1. Ca(111) on La-ended La2SiO5(010) (X1 oxyorthosilicate structure): ML-r2SCAN+rVV10 with HSE06 band edges Schottky barrier height for electrons 1.19 eV
2. Pb(111)–LaOCl(001) interface: ML-r2SCAN+rVV10 with HSE06 band edges Schottky barrier height for electrons 1.47 eV
3. Sn(100)–Li<sub>2</sub>O(111) interface: ML-r2SCAN+rVV10 with HSE06 band edges Schottky barrier height for electrons 5.09 eV
4. Rh(001)–InTaO<sub>4</sub>(−111) interface: ML-r2SCAN+rVV10 with HSE06 band edges Schottky barrier height for electrons 2.30 eV
5. RuAl(110)–Ta<sub>2</sub>O<sub>5</sub>(110) interface: ML-r2SCAN+rVV10 with HSE06 band edges Schottky barrier height for electrons 1.63 eV
6. Al(111)–SrO(110) interface: ML-r2SCAN+rVV10 with HSE06 band edges Schottky barrier height for electrons 0.76 eV
7. NiAl(110)–La-terminated La<sub>2</sub>SiO<sub>5</sub>(010) interface: ML-r2SCAN+rVV10 with HSE06 band edges Schottky barrier height for electrons 2.22 eV
8. CuZn(110)–MgCO<sub>3</sub>(10−14) interface: ML-r2SCAN+rVV10 with HSE06 band edges Schottky barrier height for electrons 2.85 eV
9. Pt<sub>3</sub>Sn(111)–LaScO<sub>3</sub>(100) interface: ML-r2SCAN+rVV10 with HSE06 band edges Schottky barrier height for electrons 3.02 eV
10. Pd(001)–diamond-type C(111) interface: ML-r2SCAN+rVV10 with HSE06 band edges Schottky barrier height for electrons 3.92 eV
11. CuZn(110)–LaInO<sub>3</sub>(001) interface: ML-r2SCAN+rVV10 with HSE06 band edges Schottky barrier height for electrons 1.60 eV
12. Ni(001)–InTaO<sub>4</sub>(−111) interface: ML-r2SCAN+rVV10 with HSE06 band edges Schottky barrier height for electrons 2.01 eV
13. RuAl(110)–ZnF<sub>2</sub>(110) interface: ML-r2SCAN+rVV10 with HSE06 band edges Schottky barrier height for electrons 1.46 eV
14. Co(0001) on GaN(10−10) (wurtzite structure): ML-r2SCAN+rVV10 with HSE06 band edges Schottky barrier height for electrons 1.33 eV
15. Pb(111)–Y<sub>2</sub>SiO<sub>5</sub>(−111) interface: ML-r2SCAN+rVV10 with HSE06 band edges Schottky barrier height for electrons 2.93 eV
16. Pd(111)–Nb<sub>2</sub>O<sub>5</sub>(110) interface: ML-r2SCAN+rVV10 with HSE06 band edges Schottky barrier height for electrons 1.68 eV
17. Y(0001)–CaSnO<sub>3</sub>(001) interface: ML-r2SCAN+rVV10 with HSE06 band edges Schottky barrier height for electrons 0.07 eV
18. CuPd(110)–KCl(110) interface: ML-r2SCAN+rVV10 with HSE06 band edges Schottky barrier height for electrons 2.83 eV
19. Pd(111)–NaCl(110) interface: ML-r2SCAN+rVV10 with HSE06 band edges Schottky barrier height for electrons 3.08 eV
20. Ni(001) on LiTaO3(11−20) (lithium niobate structure): ML-r2SCAN+rVV10 with HSE06 band edges Schottky barrier height for electrons 1.52 eV
21. Ca(001) on LiTaO3(11−20) (lithium niobate structure): ML-r2SCAN+rVV10 with HSE06 band edges Schottky barrier height for electrons 0.51 eV
22. CuAu(101) on CaO(001) (rock salt structure): ML-r2SCAN+rVV10 with HSE06 band edges Schottky barrier height for electrons 3.16 eV
23. Hf(0001) on BeO(10−10) (wurtzite structure): ML-r2SCAN+rVV10 with HSE06 band edges Schottky barrier height for electrons 4.65 eV
24. Pd(111)–Sr-terminated SrSnO<sub>3</sub>(010) interface: ML-r2SCAN+rVV10 with HSE06 band edges Schottky barrier height for electrons 1.10 eV
25. Pd(001)–MgF<sub>2</sub>(110) interface: ML-r2SCAN+rVV10 with HSE06 band edges Schottky barrier height for electrons 3.41 eV
26. Ta(110)–WO<sub>3</sub>(−101) interface: ML-r2SCAN+rVV10 with HSE06 band edges Schottky barrier height for electrons -0.14 eV
27. Be(0001)–baddeleyite-type ZrO<sub>2</sub>(001) interface: ML-r2SCAN+rVV10 with HSE06 band edges Schottky barrier height for electrons 1.12 eV
28. Pt<sub>3</sub>Sn(111)–Hf-terminated SrHfO<sub>3</sub>(010) interface: ML-r2SCAN+rVV10 with HSE06 band edges Schottky barrier height for electrons 3.18 eV
29. Ta(110) on SrF2(110) (fluorite structure): ML-r2SCAN+rVV10 with HSE06 band edges Schottky barrier height for electrons 2.50 eV
30. TiN(001) on SiC(110) (zinc blende structure): ML-r2SCAN+rVV10 with HSE06 band edges Schottky barrier height for electrons 0.57 eV
31. Sn(100)–LaGaO<sub>3</sub>(100) interface: ML-r2SCAN+rVV10 with HSE06 band edges Schottky barrier height for electrons 1.71 eV
32. Cu(111)–KBr(110) interface: ML-r2SCAN+rVV10 with HSE06 band edges Schottky barrier height for electrons 2.30 eV